Estimates, from a fitted model

For each compound: ML-estimated optical dielectric constant; ML-estimated Hill shear modulus [GPa]; ML-estimated band gap E_g [eV]
Rb$_{0.85}$K$_{0.15}$Br 2.34 6.7 6.8
Rb$_{3}$SbSe$_{4}$ (Pnma, #62) 4.17 5.5 2.1
O$_{6}$Y$_{2}$Zn$_{3}$ 3.69 54 3.9
F$_{2}$Ga 2.46 17.0 5.3
Co$_{2}$FeO$_{9}$V$_{2}$ 4.96 53 1.5
LiNbSe$_{3}$ 11.7 19.3 0.8
Ga0.59In0.41As 11.7 36.6 0.8
Er$_{0.25}$Sc$_{0.75}$I$_{3}$ 4.59 9.0 2.7
O$_{2}$S$_{3}$Tb$_{4}$ (C2/m, #12) 5.9 48.8 1.8
Br$_{2}$Cd$_{5}$O$_{4}$ 4.31 22.3 2.6
BiK$_{7}$O$_{12}$ 2.66 12.7 2.2
Hf$_{2}$NiP$_{2}$Se$_{10}$ 8.4 17.2 1.3
CoMnNd$_{2}$O$_{6}$ 5.6 68 1.3
Zn$_{0.11}$Cd$_{0.89}$As$_{2}$ 11.1 21.7 1.0
Dy$_{6}$Ga$_{2}$O$_{18}$Sm$_{6}$Te$_{3}$ 5.2 51 2.4
Eu$_{5}$Pb$_{3}$S$_{12}$ 9.2 26.5 1.3